Neither calculated nor measured, every value below is a machine-learned model's estimate of what the named method would find. Some random noise has been added.

Estimated hybrid DFT (HSE06) puts the Eb (neutral defects, positive if bound) for beryllium replacing germanium adjacent to magnesium replacing silicon in zinc-blende Si0.5Ge0.5 (ordered alloy) at 1.3 eV.
The estimated hybrid DFT (HSE06) prediction for the attachment energy (one extra neutral interstitial joining a neutral cluster, positive if bound) of the complex formed when the C interstitial joins a vacancy with four Ge on neighbouring lattice sites in Si-I is 5.18 eV.
Estimated hybrid DFT (HSE06) stepwise interstitial binding energy for one Zn atom in an interstitial position added to the Sn2V complex in diamond cubic Si (remark: all defects neutral): about 3.5 eV.
Using estimated hybrid DFT (HSE06), we find that the interstitial trapping energy for S at an interstitial site bound to a complex of one vacancy and three Bi on adjoining lattice sites in diamond-cubic Ge (Fd-3m) (remark: all defects neutral) is 1.4 eV.
Estimated hybrid DFT (HSE06) binding energy (neutral pair from neutral constituents, isolated defects minus complex) for the complex formed by sulfur at a substitutional site and lithium at a substitutional site in Si-I: about 3.2 eV.
The table lists the estimated hybrid DFT (HSE06) binding energy (positive if they attract) (between neutral defects) for the Bi-Fe pair (Bi_Ge–Fe_Ge) in α-Ge as 1.7 eV.
In this work, the binding energy E<sub>b</sub> for neutral defects (energy released on pairing) for interstitial Fe next to interstitial H in zinc-blende SiGe (F-43m, an ordered alloy) at the estimated hybrid DFT (HSE06) level is about 1.9 eV.
